Learned estimates of DFT results (not first-principles results).

Compound & Symmetry & Functional & Plasma frequency [eV] \\
\hline
Au2Co2Y5 & P-1, no. 2 & ML-DFT (r2SCAN) & 1.78 \\
Sc5Ge3 & P63/mcm & ML-DFT (r2SCAN) & 1.74 \\
AlLa4N & P21/m, no. 11 & ML-DFT (r2SCAN) & 2.08 \\
AuB2Ir2 & I4/mmm, no. 139 & ML-DFT (r2SCAN) & 5.35 \\
PdS8Yb4 & C2/m, no. 12 & ML-DFT (r2SCAN) & 0.74 \\
HfIr6Nb & P4/mmm, no. 123 & ML-DFT (r2SCAN) & 5.54 \\
CrMnSi4 & P4/mmm, no. 123 & ML-DFT (r2SCAN) & 1.96 \\
AlCo3Ge4Y2 & P-4m2, no. 115 & ML-DFT (r2SCAN) & 3.19 \\
Ag3In2Sc & P63/mmc, no. 194 & ML-DFT (r2SCAN) & 4.60 \\
Ir2RuZn & P4/mmm, no. 123 & ML-DFT (r2SCAN) & 6.71 \\
AlCo3Pd4 & C2/m, no. 12 & ML-DFT (r2SCAN) & 5.03 \\
Co3MoSc2 & R-3m, no. 166 & ML-DFT (r2SCAN) & 3.44 \\